## silver aluminum chromium sulfide AgAlCr4S8 in F-43m, cubic
ML-DFT-r2SCAN results
K0: 92 GPa